Estimated by a model fitted to DFT

With ML-estimated HSE06, we obtain for interstitial Bi diffusion in hexagonal La2O3 (net charge +5) a migration barrier of 1.71 eV.
Calculations on Cu on Ga's site next to F on As's site in zinc-blende GaAs (F-43m) with ML-estimated HSE06 yield a complex binding energy (positive = bound) for EF at the VBM of 1.27 eV.
With surrogate r2SCAN, we obtain for migration of the F_Al–V_Al pair in fcc Al a migration barrier of 1.05 eV.
Calculations on interstitial Ni diffusion in garnet Y3Al5O12 (singly positive) with ML-HSE06 yield a migration barrier of 0.49 eV.
With surrogate HSE06, we obtain for an As–La defect pair (As_Hf–La_Zr) in ordered Hf0.5Zr0.5O2 (Pc) (ordered alloy structure) a complex binding energy (positive = bound) for As_Hf (q = -1) + La_Zr (q = -1) → (As_Hf-La_Zr) (q = -2) of 0.2 eV.
Calculations on a Ca–Fe defect pair (Ca_In–Fe_i) in CuAu-type In0.5Ga0.5As (ordered alloy structure) with ML-HSE06 yield a complex binding energy (positive = bound) for Ca_In (q = -1) + Fe_i (q = +1) → (Ca_In-Fe_i) (q = 0) of 0.49 eV.
Calculations on a Cl–N defect pair (Cl_O–N_O) in cubic In2O3 with ML-HSE06 yield a complex binding energy (positive = bound) for Cl_O (q = +1) + N_O (q = -1) → (Cl_O-N_O) (q = 0) of 0.59 eV.
With surrogate HSE06, we obtain for a B–Nb defect pair (B_Al–Nb_Al) in sapphire (Al2O3) (remark: shallow levels aren't counted) a (2+/+) level relative to the valence band maximum of 3.91 eV.